Rough figures, taken from calculations and perturbed at random.

For the GaP/GaAs heterojunction, coherently strained to (001)-oriented AlAs0.5P0.5, the valence band offset of GaP with respect to GaAs expected from approximate HSE06+SOC is about -0.45 eV.
For the 2D heterostructure GaS/W0.25Mo0.75S2 (remark: this method failed a lab check: barrier for holes), the valence band offset of Mo0.75W0.25S2 with respect to GaS at the approximate r²SCAN+rVV10 with HSE06 band edges level of theory is about 1.0 eV.
The approximate HSE06 number for the transition level ε(-/2-) measured from the VBM of S on O's site next to a vacancy of O in α-quartz SiO2 (P3221) (remark: S_O–v_O(-2) has rearranged away from the named sites; the host may rearrange around S_O–v_O(-2)) is 7.43 eV.
Modelling diffusion of O-site Cl via O vacancies in β-gallium oxide (singly positive) with approximate r2SCAN, one finds that the energy of the highest-lying transition state in which the impurity atom moves is 3.5 eV.
The table lists the approximate HSE06 metastable transition level ε(3-/4-) measured down from the CBM for Sr on the Hf site paired with Sr on the Hf site in HZO (No. 7, an ordered alloy) (remark: Sr_Hf–Sr_Hf(-4) can rearrange into a lower defect) as 4.5 eV.
Turning to a Σ11(113) CSL boundary in Rh decorated with P in interstice 1 and H in interstice 2, the approximate r2SCAN per-defect segregation energy amounts to -0.6 eV.
We report the approximate r²SCAN+rVV10 work of separation for Ga(100) on a V2C(010) substrate as 3.23 J m⁻².
For Se substituting for As or P at the In0.5Ga0.5As/InP(001) interface (0.72×10¹⁴ per cm²), the E_seg (relative to bulk In0.5Ga0.5As) at the approximate r2SCAN level of theory is about -0.02 eV.
The short answer is that the approximate r2SCAN migration barrier in all three dimensions for H_i migration in rhombohedral yttrium oxyfluoride (singly negative) is about 1.10 eV.
The approximate HSE06 result for the transition level ε(-/3-) measured down from the CBM of C on O's site next to interstitial H in HfZrO4 (Pc, an ordered alloy) is 0.60 eV.
If you need the per-defect segregation energy for the F-segregated Σ13(134) rhodium grain boundary (interstitial position 2), approximate r²SCAN (VASP, on a learned potential's structure, coarse mesh) gives -2.20 eV.
For Sn_i migration in wurtzite gallium nitride (doubly positive), the upper bound for the barrier height of long-range 3-D migration expected from approximate r2SCAN is 2.07 eV.
The value we adopt for the approximate HSE06 metastable transition level ε(+/0) measured down from the CBM of the O vacancy in quartz-type germanium dioxide is 3.38 eV.
Entry for P3221 SiO2(10-10) on P42/nmc ZrO2(100): approximate r²SCAN+rVV10 with HSE06 band edges conduction band offset of SiO2 with respect to ZrO2 = about 3.0 eV.
As for As on Te's site next to a vacancy of Cd in zinc-blende CdTe (F-43m) (remark: the host may rearrange around As_Te–v_Cd(0); As_Te–v_Cd can rearrange into a lower defect), the E_bind (neutral pair from neutral constituents, energy cost of separating the pair) with approximate HSE06 comes out at 0.48 eV.
The approximate HSE06 transition level ε(2+/0) measured from the VBM for vanadium on the Si site paired with F on the C site in 4H-silicon carbide (No. 186) is about 1.20 eV.
For reference, the approximate r²SCAN+rVV10 unrelaxed separation energy per unit area for monolayer SnSe on PtTe2 is 0.0 J m⁻².
In the case of O on the N site paired with In on the Ga site in wurtzite gallium nitride (No. 186), the E(d = 3.23 Å) − E(nearest pair) for q = +1 (lowest found) from approximate r2SCAN is 0.31 eV.
